Estimated by a model fitted to DFT

| compound | method | remark | result |
|---|---|---|---|
| SrTl(111)/SrGeTeO6(0001) interface | ML-estimated r²SCAN+rVV10 | this method failed a lab check: work of separation | work per unit area to separate the interface into two free surfaces 1.61 J m⁻² |
| Ti3O(0001)/CrO2(101) interface | ML-estimated r²SCAN+rVV10 | - | work per unit area to separate the interface into two free surfaces 5.47 J m⁻² |
| Tc(0001)/Nb3Se4(10-10) interface | ML-estimated r²SCAN+rVV10 | - | work per unit area to separate the interface into two free surfaces 1.94 J m⁻² |
| Pd(100)/δ-NbN(100) interface | ML-estimated r²SCAN+rVV10 | - | work per unit area to separate the interface into two free surfaces 3.11 J m⁻² |
| Al3Sc(111) on a ruthenium diboride-structured RuB2(210) substrate | ML-estimated r²SCAN+rVV10 | this method has passed no lab check, and failed one on pairs that react | reversible work per unit area to separate the interface into two free surfaces 3.07 J m⁻² |
| cubic CuI(110)/SrP(10-10) interface | ML-estimated r²SCAN+rVV10 | - | work per unit area to separate the interface into two free surfaces 0.9 J m⁻² |
| LiZnN(110)/ScF3(110) interface | ML-estimated r²SCAN+rVV10 | - | work per unit area to separate the interface into two free surfaces 1.25 J m⁻² |
| Fe4N(100)/MgO2H2(0001) interface | ML-estimated r²SCAN+rVV10 | this method failed a lab check: work of separation | work per unit area to separate the interface into two free surfaces 0.34 J m⁻² |
| Ta(110)/cubic HfO2(111) interface | ML-estimated r²SCAN+rVV10 | this method failed a lab check: work of separation | work per unit area to separate the interface into two free surfaces 1.91 J m⁻² |
| MnAs(10-10)/Pt(110) interface | ML-estimated r²SCAN+rVV10 | - | work per unit area to separate the interface into two free surfaces 3.27 J m⁻² |
| Ba(110) on a FeB-structured HfSi(210) substrate | ML-estimated r²SCAN+rVV10 | this method has passed no lab check, and failed one on pairs that react | reversible work per unit area to separate the interface into two free surfaces 1.54 J m⁻² |
| NiGe(101)/cubic ZnS(111)B interface | ML-estimated r²SCAN+rVV10 | this method failed a lab check: work of separation | work per unit area to separate the interface into two free surfaces 1.21 J m⁻² |
| MoN(11-20)/ScAl3N4(010) [wurtzite (11-20)] interface | ML-estimated r²SCAN+rVV10 | this method failed a lab check: work of separation | work per unit area to separate the interface into two free surfaces 2.84 J m⁻² |
| TiTc(100)/AlGaN2(010) [wurtzite (10-10)] interface | ML-estimated r²SCAN+rVV10 | this method failed a lab check: work of separation | work per unit area to separate the interface into two free surfaces 2.72 J m⁻² |
| IrGe(001)/PtSn2(111) interface | ML-estimated r²SCAN+rVV10 | - | work per unit area to separate the interface into two free surfaces 1.76 J m⁻² |
| Pm-3m TbMg(111) on P42/mnm IrO2(101) | ML-estimated r²SCAN+rVV10 | - | work per unit area to separate the interface into two free surfaces 5.27 J m⁻² |
| SiTe2(0001)/PbTe(100) interface | ML-estimated r²SCAN+rVV10 | this method failed a lab check: work of separation | work per unit area to separate the interface into two free surfaces 0.38 J m⁻² |
| Fm-3m Au(111) on Pm-3m ScRh3(100) | ML-estimated r²SCAN+rVV10 | - | work per unit area to separate the interface into two free surfaces 3.2 J m⁻² |
| Fm-3m Pd(111) on F-43m CuI(111)A | ML-estimated r²SCAN+rVV10 | this method failed a lab check: work of separation | work per unit area to separate the interface into two free surfaces 1.2 J m⁻² |
| fcc Co(111)/Y2C3(110) interface | ML-estimated r²SCAN+rVV10 | - | work per unit area to separate the interface into two free surfaces 2.4 J m⁻² |
| Ta3Al2C(100)/TbZn(100) interface | ML-estimated r²SCAN+rVV10 | - | work per unit area to separate the interface into two free surfaces 3.59 J m⁻² |
| Nb2GaC(0001)/CdGeAs2(110) interface | ML-estimated r²SCAN+rVV10 | this method failed a lab check: work of separation | work per unit area to separate the interface into two free surfaces 3.09 J m⁻² |
| Cu(111) on a pseudobrookite-structured Ta3N5(110) substrate | ML-estimated r²SCAN+rVV10 | this method failed its lab check | reversible work per unit area to separate the interface into two free surfaces 1.54 J m⁻² |
| Ti3AlC(111)/Ag(111) interface | ML-estimated r²SCAN+rVV10 | - | work per unit area to separate the interface into two free surfaces 3.08 J m⁻² |